Estimates for ideal, clean interfaces

Ge2As2Te5(0001) [P-3m1] deposited on aluminum arsenide (111)A [F-43m] was studied in surrogate r2SCAN+rVV10, where its work of separation equals 0.49 J/m².
Within surrogate r2SCAN+rVV10, P63/mmc AuSn(0001) on I4/m Ti4O5(101) is found to have a work of separation of 2.83 J/m².
Within surrogate r2SCAN+rVV10, Co2Al9(001) [P21/c] deposited on PrMg2(100) [Fd-3m] is found to have a work of separation of 2.72 J/m².
Within surrogate r2SCAN+rVV10, molybdenum(110) in contact with hafnium nitride (110) (remark: this method has passed no lab check, and failed one on pairs that react) is found to have a work of separation of 4.18 J/m².
Within surrogate r2SCAN+rVV10, rhenium(0001) in contact with B-terminated rhenium diboride (0001) (remark: this method has passed no lab check, and failed one on pairs that react) is found to have a work of separation of 4.93 J/m².
thorium monophosphide (100) [Fm-3m] deposited on ScPt3(111) [Pm-3m] was studied in surrogate r2SCAN+rVV10, where its work of separation equals 2.79 J/m².
Within surrogate r2SCAN+rVV10, PtSn2(111) [Fm-3m] deposited on tin diselenide (0001) [P-3m1] (remark: this method failed a lab check: work of separation) is found to have a work of separation of 0.48 J/m².
Within surrogate r2SCAN+rVV10, PdCoO2(01-12) [R-3m] deposited on aluminum diboride (10-11) [P6/mmm] is found to have a work of separation of 2.34 J/m².